NaRhS4 [P2_1/c]
functional: ML-r2SCAN+rVV10
predicted V(dE_g/dV): 0.8 eV

BeSiP2 [I4_122]
functional: ML-DFT-r2SCAN
predicted V(dE_g/dV): 1.7 eV

BaDy2Te4 [Pnma]
functional: ML-r2SCAN+rVV10
remark: 4f levels left out
predicted V(dE_g/dV): 3.2 eV

Zn2VMoO6 [P2_1/c]
functional: ML-r2SCAN+U
predicted V(dE_g/dV): 1.6 eV

SrSiO4H2 [P1]
functional: ML-DFT-r2SCAN
predicted V(dE_g/dV): -5.3 eV

C14H20AuNS [P-1]
functional: ML-r2SCAN+rVV10
predicted V(dE_g/dV): 0.9 eV

BaCuPdF6 [P312]
functional: ML-DFT-r2SCAN
predicted V(dE_g/dV): 0.7 eV

P3H5AgOS2 [C2]
functional: ML-r2SCAN+rVV10
predicted V(dE_g/dV): 1.5 eV

AlSnVO6 [P-31c]
functional: ML-DFT-r2SCAN
predicted V(dE_g/dV): -1.9 eV

CsAl5As2C2S7 [P2_1]
functional: ML-DFT-r2SCAN
predicted V(dE_g/dV): 0.8 eV

Li8TeS7O32F8 [P-1]
functional: ML-DFT-r2SCAN
predicted V(dE_g/dV): -0.4 eV

Ce2Mo2O7 [P21]
functional: ML-r2SCAN+U
predicted V(dE_g/dV): 2.2 eV

HInV4O12 [C2]
functional: ML-r2SCAN+U
predicted V(dE_g/dV): -0.1 eV

GeNb4O12 [P1]
functional: ML-r2SCAN+U
predicted V(dE_g/dV): -1.9 eV

LiGaMo2O8 [P-3m1]
functional: ML-DFT-r2SCAN
predicted V(dE_g/dV): -0.2 eV

Sb2Co4O11 [C2/m]
functional: ML-DFT-r2SCAN
predicted V(dE_g/dV): -0.9 eV

V2O5 [Pmma]
functional: ML-DFT-r2SCAN
predicted V(dE_g/dV): 0.7 eV

Yb(SO3)Cl [Pnma]
functional: ML-DFT-r2SCAN
predicted V(dE_g/dV): -0.8 eV

AgCoTe2 [R-3m]
functional: ML-DFT-r2SCAN
predicted V(dE_g/dV): 1.9 eV

BaAg4S3 [Cmcm]
functional: ML-DFT-r2SCAN
predicted V(dE_g/dV): 0.3 eV

CaTh(PO4)2 [Pc]
functional: ML-DFT-r2SCAN
predicted V(dE_g/dV): -3.6 eV

K3WO3(NbO4) [C2/m]
functional: ML-DFT-r2SCAN
predicted V(dE_g/dV): -0.5 eV

Sb2S3 [P21/m]
functional: ML-r2SCAN+rVV10
predicted V(dE_g/dV): 2.2 eV

CsYS2 [P6_3/mmc]
functional: ML-r2SCAN+rVV10
predicted V(dE_g/dV): 1.7 eV